Machine-learning estimates, not calculations

We ran ML-predicted HSE06 on the 1NN complex of the S_Si substitutional defect with Sn occupying one Si site in 3C-SiC (F-43m) (remark: shallow levels aren't counted) and found that its transition level above valence band (+2/+1) is 1.73 eV.